Estimated by a model fitted to DFT

a ZrTe (10-10) [P-6m2]/Hf3Si2 (111) [P4/mbm] stack was studied in estimated r2SCAN+rVV10, where its work of separation equals 1.5 J/m². P21212 Pd7Se4(100) on Pnma Ni3B(001) was studied in estimated r2SCAN+rVV10, where its work of separation equals 3.5 J/m². Pnma Ir3Si4(100) on I4/mmm NbGa3(101) was studied in estimated r2SCAN+rVV10, where its work of separation equals 3.2 J/m². Im-3m W(110) on F-43m BP(110) was studied in estimated r2SCAN+rVV10 (remark: this method failed a lab check: work of separation), where its work of separation equals 4 J/m². a VRh3 (110) [Pm-3m]/YGa2 (11-20) [P6/mmm] stack was studied in estimated r2SCAN+rVV10, where its work of separation equals 3.6 J/m². a VIr3 (100) [Pm-3m]/Ta2N (0001) [P-31m] stack was studied in estimated r2SCAN+rVV10, where its work of separation equals 7 J/m². a TaSb2 (20-1) [C2/m]/Fe (111) [Im-3m] stack was studied in estimated r2SCAN+rVV10, where its work of separation equals 2.3 J/m². Within estimated r2SCAN+rVV10, Fddd TiSi2(001) on P6222 NbGe2(0001) is found to have a work of separation of 4.3 J/m². a Pt3Ge (101) [I4/mcm]/Tl (0001) [P6_3/mmc] stack was studied in estimated r2SCAN+rVV10, where its work of separation equals 1.9 J/m². Within estimated r2SCAN+rVV10, a Nb5Si3 (100) [I4/mcm]/YAg (100) [Pm-3m] stack is found to have a work of separation of 3.2 J/m². Within estimated r2SCAN+rVV10, a HoTl (111) [Pm-3m]/LaMg2 (111) [Fd-3m] stack is found to have a work of separation of 1.9 J/m². Within estimated r2SCAN+rVV10, I4/mcm TiSb2(112) on P212121 BaGeO3(001) (remark: this method failed a lab check: work of separation) is found to have a work of separation of 1.3 J/m². a CoCr2O4 (100) [Fd-3m]/ThOSe (001) [P4/nmm] stack was studied in estimated r2SCAN+rVV10, where its work of separation equals 1.8 J/m². R-3m PdCoO2(01-12) on I-42d ZnGeP2(101) was studied in estimated r2SCAN+rVV10 (remark: this method failed a lab check: work of separation), where its work of separation equals 1.3 J/m². Within estimated r2SCAN+rVV10, a VIr3 (110) [Pm-3m]/La2GeI2 (0001) [R-3m] stack (remark: this method failed a lab check: work of separation) is found to have a work of separation of 0.9 J/m². Within estimated r2SCAN+rVV10, Fm-3m Al(111) on Fddd TiGe2(001) is found to have a work of separation of 2.5 J/m². a KO (110) [Cmce]/MgO2H2 (0001) [P-3m1] stack was studied in estimated r2SCAN+rVV10, where its work of separation equals 0.5 J/m². a MoP (0001) [P-6m2]/Ca3PN (110) [Pm-3m] stack was studied in estimated r2SCAN+rVV10 (remark: this method failed a lab check: work of separation), where its work of separation equals 1.4 J/m². Within estimated r2SCAN+rVV10, an Er (0001) [P6_3/mmc]/MgAu (110) [Pm-3m] stack is found to have a work of separation of 2.4 J/m². Pnma TlF3(101) on R-3m BaNiF6(10-10) was studied in estimated r2SCAN+rVV10, where its work of separation equals 0.3 J/m². a TaO2 (100) [P4_2/mnm]/TaB (010) [Cmcm] stack was studied in estimated r2SCAN+rVV10, where its work of separation equals 3.1 J/m². Within estimated r2SCAN+rVV10, Fm-3m Li2O(111) on P63mc CdSe(10-10) is found to have a work of separation of 0.4 J/m². a Co2MnSi (110) [Fm-3m]/TaRu (101) [P4/mmm] stack was studied in estimated r2SCAN+rVV10, where its work of separation equals 4.4 J/m². a Ni (111) [Fm-3m]/PbTe (111) [Fm-3m] stack was studied in estimated r2SCAN+rVV10 (remark: this method failed a lab check: work of separation), where its work of separation equals 1.7 J/m².